Neural-network predictions for real and hypothetical materials (not first-principles results)

crystal & space group & theory & hole Frohlich coupling \\
\hline
Ca$_2$Ga$_2$Se$_2$O$_3$ & P-3m1 & ML-r2SCAN+rVV10 and r2SCAN & 2.1 \\
Y$_3$SbO$_7$ & C222$_1$ & ML-DFT (r2SCAN) & 4 \\
BeSiN$_2$ (beryllium silicon nitride) & I-4m2 & ML-DFT (r2SCAN) & 1.2 \\
ZrSnSe$_3$ & C2/m & ML-r2SCAN+rVV10 and r2SCAN & 1.1 \\